Surrogate-model predictions

hexagonal dysprosium (10-11)/tetragonal CoPt (101) was studied in surrogate r2SCAN+rVV10, where its work of separation equals 3.87 J/m2.

TiN(001) on Ga2O3(11−20) (corundum structure) was studied in surrogate r2SCAN+rVV10 (remark: this method failed a lab check: a work of adhesion's change between two substrates), where its work of separation equals 1.61 J/m2.

Within surrogate r2SCAN+rVV10, antifluorite diiridium phosphide (110)/hexagonal ruthenium (10-11) is found to have a work of separation of 4.74 J/m2.

Within surrogate r2SCAN+rVV10, P-6m2 WC(10-10) on P63mc ZnO(10-10) (remark: this method failed a lab check: work of separation) is found to have a work of separation of 1.55 J/m2.

tetragonal copper dialuminide (110)/fcc gold (100) was studied in surrogate r2SCAN+rVV10, where its work of separation equals 2.95 J/m2.

rhombohedral trinickel diselenide (10-11)/cubic thorium mononitride (100) was studied in surrogate r2SCAN+rVV10, where its work of separation equals 2.04 J/m2.

Within surrogate r2SCAN+rVV10, trigonal palladium thiophosphate (0001)/rhombohedral KErS2 (0001) is found to have a work of separation of 0.32 J/m2.

Within surrogate r2SCAN+rVV10, tetragonal Ta2Se (001)/cubic boron phosphide (110) (remark: this method failed a lab check: work of separation) is found to have a work of separation of 0.37 J/m2.

tetragonal TiGa3 (112)/cubic sodium fluoride (100) was studied in surrogate r2SCAN+rVV10 (remark: this method failed a lab check: work of separation), where its work of separation equals 0.38 J/m2.

Within surrogate r2SCAN+rVV10, orthorhombic Pd3B (110)/tetragonal Ta4N5 (001) is found to have a work of separation of 2.3 J/m2.

cubic lanthanum hafnate (110)/cubic lanthanum phosphide (100) was studied in surrogate r2SCAN+rVV10, where its work of separation equals 0.63 J/m2.

Within surrogate r2SCAN+rVV10, orthorhombic Pd3S (001)/trigonal CaZn2P2 (0001) (remark: this method failed a lab check: work of separation) is found to have a work of separation of 1.96 J/m2.